Predictions of a model fitted to DFT (not calculations).

ML-DFT (r2SCAN) run on orthorhombic Sr2NiRhIn4 in Amm2 finished: plasma energy = 4.03 eV
ML-DFT (r2SCAN) run on orthorhombic U2MoW5C7 in Imm2 finished: plasma energy = 1.84 eV